Estimates, from a fitted model

Columns: ML-estimated a lattice parameter [nm]; ML-estimated bulk modulus [GPa]
Fd-3m NaCrSiS4 is 1.08, 44
P42/m SrW3O8 is 0.66, 130
Pm-3m AlGd3Se is 0.509, 61
Im-3m Hf0.01Fe0.99 is 0.395, 160
Fm-3m GeTm6Cd23 is 0.99, 65
Pm-3m TiZn0.4Ga2.6 is 0.398, 100
P6/mmm Ti0.5W0.5B2 is 0.303, 290
P-31c WNiP8 is 0.606, 150
Pa-3 NiBr2O6 is 0.69, 37
R-3c RuH3 is 0.408, 120
I4mm SrGe3Rh is 0.444, 80
Pm-3n Sr4Sn23 is 0.65, 44
P63mc La7Cu3 is 0.91, 33
F-43m Lu4MgRu is 1.33, 70
I4/mcm Nb4Si0.96Ge0.04Sb2Pd0.2 is 1.03, 140
Fd-3m YbFe2Zn18.68Cd1.32 is 1.24, 90